Task: estimate the ML-r2SCAN+rVV10 result for a-Al0.64P0.36Ox (remark: a learned potential made the glass).
Answer: formation energy -2.9 eV/atom

Task: estimate the ML-r2SCAN result for K3UO2F5 in I41/a, #88.
Answer: electronic permittivity 2.3